Machine-learning estimates, not calculations

When vanadium hopping between interstitial positions in zinc blende boron arsenide (neutral charge state) is calculated with surrogate HSE, the migration barrier is 2.54 eV.
We ran ML-predicted r2SCAN on vanadium migration by the interstitial mechanism in AlN (space group P63mc) (wurtzite, charge +3) and found that its migration barrier is 2.1 eV.